Throughout this document, values are a machine-learned model's estimates of what the named functional would produce, not calculations or measurements. Some random noise has been added.

Estimated r2SCAN puts the segregation energy (final minus initial energy as the dopant leaves the semiconductor interior for the best interface site) for vanadium at an interstitial site at the plane of contact between ZrMo2 and SiGe(001) (remark: an idealized interface) at -2.3 eV.
The estimated r2SCAN number for the segregation energy (minimum dopant energy over interface sites minus its energy within the semiconductor) of an interstitial S atom where Sn meets Ge(001) (remark: an idealized interface) is -2.18 eV.
The bulk-to-interface segregation energy obtained with estimated r2SCAN for Te substituting for Si at an interface site in the MoN/Si(110) stack (remark: an idealized interface) is -0.62 eV.
For the HfGe2 (C49)/Si(110) heterointerface hosting a single N atom replacing Si (remark: an idealized interface), the estimated r2SCAN segregation energy per atom (most stable interface position minus a position inside the semiconductor) is -2.8 eV.
The estimated r2SCAN prediction for the bulk-to-interface transfer energy (dopant energy at the best interface site minus that in the semiconductor) of the VRh3 (relaxed from COD 1523066)/Ge(001) heterointerface hosting the Ga-on-Ge substitution (remark: an idealized interface) is -0.7 eV.
For a system consisting of In occupying one Si site where NiAs2 meets Si(001) (remark: an idealized interface), the estimated r2SCAN interfacial segregation energy is -1.48 eV.
Result for interstitial Sc in the interfacial region of LaC2 (relaxed from COD 4124622)/Si(001) (remark: an idealized interface), estimated r2SCAN level, interface segregation energy (referenced to the dopant inside the semiconductor, negative if the best interface site attracts it): -0.7 eV.
